Surrogate-model predictions for known or invented materials (not first-principles results):

Crystal, Functional, Remark, Result
"Cd₀.₃₇₅Mg₀.₆₂₅S₀.₀₆₂₅Te₀.₉₃₇₅/Mg₀.₇₅Zn₀.₂₅Te heterostructure, coherently strained to (001)-oriented AlAs₀.₃₁₂₅Sb₀.₆₈₇₅", ML-HSE06 + spin-orbit coupling, this method failed a lab check, VBM of Cd₀.₃₇₅Mg₀.₆₂₅S₀.₀₆₂₅Te₀.₉₃₇₅ relative to Zn₀.₂₅Mg₀.₇₅Te 0.11 eV
"Ga₀.₈₇₅Al₀.₁₂₅As/Al₀.₂₅In₀.₇₅P heterostructure, coherently strained to (001)-oriented GaAs", ML-HSE06 + spin-orbit coupling, this method failed a lab check, VBM of Al₀.₁₂₅Ga₀.₈₇₅As relative to In₀.₇₅Al₀.₂₅P 0.44 eV
"Ga₀.₄₃₇₅In₀.₅₆₂₅As/In₀.₃₁₂₅Al₀.₅₆₂₅Ga₀.₁₂₅As heterostructure, coherently strained to (001)-oriented In₀.₃₇₅Ga₀.₆₂₅As", ML-HSE06 + spin-orbit coupling, this method failed a lab check, VBM of In₀.₅₆₂₅Ga₀.₄₃₇₅As relative to In₀.₃₁₂₅Al₀.₅₆₂₅Ga₀.₁₂₅As 0.34 eV
"Ge₀.₃₇₅Si₀.₆₂₅/Si₀.₈₇₅Ge₀.₀₆₂₅Sn₀.₀₆₂₅ heterostructure, coherently strained to (001)-oriented Si₀.₂₅Ge₀.₇₅", ML-HSE06 + spin-orbit coupling, this method failed a lab check, VBM of Si₀.₆₂₅Ge₀.₃₇₅ relative to Si₀.₈₇₅Ge₀.₀₆₂₅Sn₀.₀₆₂₅ 0.09 eV
"Ga₀.₉₃₇₅Al₀.₀₆₂₅P/AlSb₀.₀₆₂₅P₀.₉₃₇₅ heterostructure, coherently strained to (001)-oriented GaP", ML-HSE06 + spin-orbit coupling, this method failed a lab check, VBM of Al₀.₀₆₂₅Ga₀.₉₃₇₅P relative to AlP₀.₉₃₇₅Sb₀.₀₆₂₅ 0.13 eV
"GaP/Al₀.₆₂₅In₀.₃₇₅P heterostructure, coherently strained to (001)-oriented GaAs₀.₅₆₂₅P₀.₄₃₇₅", ML-HSE06 + spin-orbit coupling, this method failed a lab check, VBM of GaP relative to In₀.₃₇₅Al₀.₆₂₅P 0.40 eV
"Ga₀.₄₃₇₅In₀.₅₆₂₅P/Mg₀.₄₃₇₅Zn₀.₅₆₂₅Se heterostructure, coherently strained to (110)-oriented GaAs", ML-HSE06 + spin-orbit coupling, this method failed a lab check, VBM of In₀.₅₆₂₅Ga₀.₄₃₇₅P relative to Zn₀.₅₆₂₅Mg₀.₄₃₇₅Se 0.81 eV
Zn0.1875Cd0.8125Se/GaAs0.3125P0.6875 on GaAs(001), ML-HSE06 + spin-orbit coupling, this method failed a lab check, VBM of Zn₀.₁₈₇₅Cd₀.₈₁₂₅Se relative to GaAs₀.₃₁₂₅P₀.₆₈₇₅ -0.44 eV
"Ga₀.₇₅In₀.₂₅N/Ga₀.₈₇₅In₀.₁₂₅N heterostructure, coherently strained to (0001)-oriented GaN", ML-HSE06 + spin-orbit coupling, this method failed a lab check, VBM of In₀.₂₅Ga₀.₇₅N relative to In₀.₁₂₅Ga₀.₈₇₅N 0.13 eV
In0.875Al0.125As0.375P0.625/In0.625Al0.375As0.5Sb0.5 on InAs0.3125P0.6875(110), ML-HSE06 + spin-orbit coupling, this method failed a lab check, VBM of In₀.₈₇₅Al₀.₁₂₅As₀.₃₇₅P₀.₆₂₅ relative to In₀.₆₂₅Al₀.₃₇₅As₀.₅Sb₀.₅ -0.72 eV
"Cd₀.₄₃₇₅Mg₀.₅₆₂₅S₀.₈₁₂₅Te₀.₁₈₇₅/GaSb₀.₈₁₂₅As₀.₁₈₇₅ heterostructure, coherently strained to (001)-oriented Si₀.₅Ge₀.₅", ML-HSE06 + spin-orbit coupling, this method failed a lab check, VBM of Cd₀.₄₃₇₅Mg₀.₅₆₂₅S₀.₈₁₂₅Te₀.₁₈₇₅ relative to GaAs₀.₁₈₇₅Sb₀.₈₁₂₅ -1.96 eV
InAs0.8125Sb0.1875/In0.125Al0.875As0.25Sb0.75 on InAs(001), ML-HSE06 + spin-orbit coupling, this method failed a lab check, VBM of InAs₀.₈₁₂₅Sb₀.₁₈₇₅ relative to In₀.₁₂₅Al₀.₈₇₅As₀.₂₅Sb₀.₇₅ 0.08 eV
"Al₀.₈₁₂₅In₀.₁₈₇₅As/In₀.₆₂₅Ga₀.₃₇₅P₀.₁₈₇₅Sb₀.₈₁₂₅ heterostructure, coherently strained to (110)-oriented GaSb", ML-HSE06 + spin-orbit coupling, this method failed a lab check, VBM of In₀.₁₈₇₅Al₀.₈₁₂₅As relative to In₀.₆₂₅Ga₀.₃₇₅P₀.₁₈₇₅Sb₀.₈₁₂₅ -0.81 eV
Si0.5Ge0.5/AlAs on Ge(110), ML-HSE06 + spin-orbit coupling, this method failed a lab check, VBM of Si₀.₅Ge₀.₅ relative to AlAs 0.88 eV
"Ga₀.₄₃₇₅In₀.₅₆₂₅Sb/Ga₀.₉₃₇₅Al₀.₀₆₂₅Sb heterostructure, coherently strained to (001)-oriented GaSb", ML-HSE06 + spin-orbit coupling, this method failed a lab check, VBM of In₀.₅₆₂₅Ga₀.₄₃₇₅Sb relative to Al₀.₀₆₂₅Ga₀.₉₃₇₅Sb 0.21 eV
"Hg₀.₆₈₇₅Zn₀.₃₁₂₅Se₀.₁₂₅Te₀.₈₇₅/Hg₀.₃₁₂₅Zn₀.₅₆₂₅Cd₀.₁₂₅Te heterostructure, coherently strained to (001)-oriented CdTe", ML-HSE06 + spin-orbit coupling, this method failed a lab check, VBM of Hg₀.₆₈₇₅Zn₀.₃₁₂₅Se₀.₁₂₅Te₀.₈₇₅ relative to Hg₀.₃₁₂₅Zn₀.₅₆₂₅Cd₀.₁₂₅Te 0.10 eV
InP/In0.625Ga0.375As on In0.25Al0.75As(001), ML-HSE06 + spin-orbit coupling, this method failed a lab check, VBM of InP relative to In₀.₆₂₅Ga₀.₃₇₅As -0.50 eV
"In₀.₃₇₅Ga₀.₆₂₅As₀.₈₁₂₅P₀.₁₈₇₅/In₀.₆₈₇₅Al₀.₂₅Ga₀.₀₆₂₅As₀.₉₃₇₅P₀.₀₆₂₅ heterostructure, coherently strained to (001)-oriented InP", ML-HSE06 + spin-orbit coupling, this method failed a lab check, VBM of In₀.₃₇₅Ga₀.₆₂₅As₀.₈₁₂₅P₀.₁₈₇₅ relative to In₀.₆₈₇₅Al₀.₂₅Ga₀.₀₆₂₅As₀.₉₃₇₅P₀.₀₆₂₅ 0.13 eV
Hg0.1875Mg0.8125Se0.5625Te0.4375/Zn0.625Cd0.375Se0.375Te0.625 on CdTe(001), ML-HSE06 + spin-orbit coupling, this method failed a lab check, VBM of Hg₀.₁₈₇₅Mg₀.₈₁₂₅Se₀.₅₆₂₅Te₀.₄₃₇₅ relative to Zn₀.₆₂₅Cd₀.₃₇₅Se₀.₃₇₅Te₀.₆₂₅ -0.56 eV
"Ga₀.₃₇₅In₀.₆₂₅As/InAs heterostructure, coherently strained to (110)-oriented In₀.₂₇₅Al₀.₇₂₅As", ML-HSE06 + spin-orbit coupling, this method failed a lab check, VBM of In₀.₆₂₅Ga₀.₃₇₅As relative to InAs -0.15 eV
"AlP₀.₈₁₂₅As₀.₁₈₇₅/In₀.₃₇₅Al₀.₆₂₅As₀.₃₇₅P₀.₆₂₅ heterostructure, coherently strained to (001)-oriented GaAs", ML-HSE06 + spin-orbit coupling, this method failed a lab check, VBM of AlAs₀.₁₈₇₅P₀.₈₁₂₅ relative to In₀.₃₇₅Al₀.₆₂₅As₀.₃₇₅P₀.₆₂₅ -0.24 eV
In0.0625Al0.6875Ga0.25N/Mg0.1875Zn0.8125O on Mg0.3125Zn0.6875O(10−10), ML-HSE06 + spin-orbit coupling, this method failed a lab check, VBM of In₀.₀₆₂₅Al₀.₆₈₇₅Ga₀.₂₅N relative to Mg₀.₁₈₇₅Zn₀.₈₁₂₅O -0.20 eV
Al0.3125Ga0.6875Sb/InAs0.4375Sb0.5625 on InAs(001), ML-HSE06 + spin-orbit coupling, this method failed a lab check, VBM of Al₀.₃₁₂₅Ga₀.₆₈₇₅Sb relative to InAs₀.₄₃₇₅Sb₀.₅₆₂₅ -0.08 eV
"Hg₀.₆₂₅Zn₀.₃₇₅S₀.₈₁₂₅Te₀.₁₈₇₅/Ge₀.₃₄₃₇₅Si₀.₆₅₆₂₅ heterostructure, coherently strained to (110)-oriented Ge", ML-HSE06 + spin-orbit coupling, this method failed a lab check, VBM of Hg₀.₆₂₅Zn₀.₃₇₅S₀.₈₁₂₅Te₀.₁₈₇₅ relative to Si₀.₆₅₆₂₅Ge₀.₃₄₃₇₅ -0.46 eV
"Al₀.₈₇₅In₀.₁₂₅P/GaSb₀.₄₃₇₅As₀.₅₆₂₅ heterostructure, coherently strained to (001)-oriented InP", ML-HSE06 + spin-orbit coupling, this method failed a lab check, VBM of In₀.₁₂₅Al₀.₈₇₅P relative to GaAs₀.₅₆₂₅Sb₀.₄₃₇₅ -0.97 eV
"GaSb₀.₈₇₅As₀.₁₂₅/In₀.₁₂₅Al₀.₈₇₅As₀.₃₁₂₅Sb₀.₆₈₇₅ heterostructure, coherently strained to (001)-oriented InP", ML-HSE06 + spin-orbit coupling, this method failed a lab check, VBM of GaAs₀.₁₂₅Sb₀.₈₇₅ relative to In₀.₁₂₅Al₀.₈₇₅As₀.₃₁₂₅Sb₀.₆₈₇₅ 0.51 eV
"Al₀.₁₈₇₅Ga₀.₈₁₂₅As₀.₄₃₇₅P₀.₅₆₂₅/In₀.₂₅Al₀.₆₂₅Ga₀.₁₂₅P heterostructure, coherently strained to (001)-oriented GaAs", ML-HSE06 + spin-orbit coupling, this method failed a lab check, VBM of Al₀.₁₈₇₅Ga₀.₈₁₂₅As₀.₄₃₇₅P₀.₅₆₂₅ relative to In₀.₂₅Al₀.₆₂₅Ga₀.₁₂₅P 0.49 eV
"In₀.₀₆₂₅Al₀.₇₅Ga₀.₁₈₇₅N/Ga₀.₁₈₇₅Al₀.₈₁₂₅N heterostructure, coherently strained to (0001)-oriented AlN", ML-HSE06 + spin-orbit coupling, this method failed a lab check, VBM of In₀.₀₆₂₅Al₀.₇₅Ga₀.₁₈₇₅N relative to Al₀.₈₁₂₅Ga₀.₁₈₇₅N 0.23 eV
CdS0.9375Te0.0625/GaAs0.8125Sb0.1875 on InP(001), ML-HSE06 + spin-orbit coupling, this method failed a lab check, VBM of CdS₀.₉₃₇₅Te₀.₀₆₂₅ relative to GaAs₀.₈₁₂₅Sb₀.₁₈₇₅ -1.35 eV
"GaAs/Ga₀.₀₆₂₅Al₀.₉₃₇₅Sb heterostructure, coherently strained to (110)-oriented GaSb", ML-HSE06 + spin-orbit coupling, this method failed a lab check, VBM of GaAs relative to Al₀.₉₃₇₅Ga₀.₀₆₂₅Sb 0.04 eV
"Al₀.₆₂₅In₀.₃₇₅N/AlN heterostructure, coherently strained to (0001)-oriented AlN", ML-HSE06 + spin-orbit coupling, this method failed a lab check, VBM of In₀.₃₇₅Al₀.₆₂₅N relative to AlN 0.90 eV
"Zn₀.₃₇₅Hg₀.₆₂₅S/CdTe heterostructure, coherently strained to (001)-oriented GaAs", ML-HSE06 + spin-orbit coupling, this method failed a lab check, VBM of Hg₀.₆₂₅Zn₀.₃₇₅S relative to CdTe -1.34 eV